Estimates for ideal, clean interfaces

{"formula": "rhombohedral Ba2NF(10-14) with a cubic LuS(100) overlayer", "xc": "ML-r2SCAN+rVV10", "remark": "this method failed a lab check: work of separation", "work of separation [J/m²]": 0.8}
{"formula": "orthorhombic CaSnO3(010) with a perovskite Ti3AlN(100) overlayer", "xc": "ML-r2SCAN+rVV10", "remark": "this method failed a lab check: work of separation", "work of separation [J/m²]": 3.44}
{"formula": "Fd-3m YRh2(110) on P4/mmm CoPt(100)", "xc": "ML-r2SCAN+rVV10", "work of separation [J/m²]": 4.53}
{"formula": "cubic PdCu3(100) with a cubic Sc3InN(110) overlayer", "xc": "ML-r2SCAN+rVV10", "work of separation [J/m²]": 2.82}
{"formula": "tetragonal PtS(100) with an α-Tl(0001) overlayer", "xc": "ML-r2SCAN+rVV10", "remark": "this method failed a lab check: work of separation", "work of separation [J/m²]": 1.74}
{"formula": "F-43m CdTe(110) on P212121 BeO2H2(001)", "xc": "ML-r2SCAN+rVV10", "work of separation [J/m²]": 0.35}
{"formula": "tetragonal NiSi3P4(100) with a fcc Cu(100) overlayer", "xc": "ML-r2SCAN+rVV10", "remark": "this method failed a lab check: work of separation", "work of separation [J/m²]": 2.33}
{"formula": "MAX-phase Ti2GaN(0001) with a bct In(101) overlayer", "xc": "ML-r2SCAN+rVV10", "work of separation [J/m²]": 3.12}
{"formula": "cubic ZrO2(111) with a cubic NiMnSb(111) overlayer", "xc": "ML-r2SCAN+rVV10", "remark": "this method failed a lab check: work of separation", "work of separation [J/m²]": 1.49}
{"formula": "Ce(111) on a MoSi-terminated Mo3Si(001) substrate", "xc": "ML-r2SCAN+rVV10", "remark": "this method has passed no lab check, and failed one on pairs that react", "work of separation [J/m²]": 3.18}
{"formula": "trigonal BaMg2P2(10-11) with a tetragonal Ti5Se4(110) overlayer", "xc": "ML-r2SCAN+rVV10", "remark": "this method failed a lab check: work of separation", "work of separation [J/m²]": 0.78}
{"formula": "P63/mmc Er(0001) on P4/nmm Ba2OTe(001)", "xc": "ML-r2SCAN+rVV10", "remark": "this method failed a lab check: work of separation", "work of separation [J/m²]": 0.68}
{"formula": "tetragonal AgAlSe2(110) with a tetragonal TiAl(001) overlayer", "xc": "ML-r2SCAN+rVV10", "remark": "this method failed a lab check: work of separation", "work of separation [J/m²]": 2.75}
{"formula": "layered hexagonal MgMoN2(0001) with a NaCl-type PaN(100) overlayer", "xc": "ML-r2SCAN+rVV10", "remark": "this method failed a lab check: work of separation", "work of separation [J/m²]": 1.38}
{"formula": "tetragonal HfSiS(001) with a cubic PtAl(100) overlayer", "xc": "ML-r2SCAN+rVV10", "work of separation [J/m²]": 1.16}
{"formula": "Cmce P(010) on Pm-3m RbCaF3(110)", "xc": "ML-r2SCAN+rVV10", "work of separation [J/m²]": 0.31}
{"formula": "hexagonal SrIn2P2(0001) with a rhombohedral Bi(0001) overlayer", "xc": "ML-r2SCAN+rVV10", "remark": "this method failed a lab check: work of separation", "work of separation [J/m²]": 1.18}
{"formula": "CrB-type NiB(010) with a monoclinic CoGe(110) overlayer", "xc": "ML-r2SCAN+rVV10", "work of separation [J/m²]": 3.29}
{"formula": "trigonal SrMg2As2(10-11) with a hexagonal ScB2(11-20) overlayer", "xc": "ML-r2SCAN+rVV10", "remark": "this method failed a lab check: work of separation", "work of separation [J/m²]": 1.41}
{"formula": "cubic BaS(100) with a cubic CdTe(110) overlayer", "xc": "ML-r2SCAN+rVV10", "work of separation [J/m²]": 0.43}
{"formula": "tetragonal Ta2Se(001) with a pyrite-type PdSb2(100) overlayer", "xc": "ML-r2SCAN+rVV10", "work of separation [J/m²]": 0.48}
{"formula": "half-Heusler NdPdBi(100) with an ε-Cu15Si4(100) overlayer", "xc": "ML-r2SCAN+rVV10", "remark": "this method failed a lab check: work of separation", "work of separation [J/m²]": 2.05}
{"formula": "face-centered cubic Ag(111) with a cubic Ir3Ge7(110) overlayer", "xc": "ML-r2SCAN+rVV10", "work of separation [J/m²]": 1.91}
{"formula": "Fd-3m Si(100) on I4/mmm Tb2O2Te(101)", "xc": "ML-r2SCAN+rVV10", "work of separation [J/m²]": 1.38}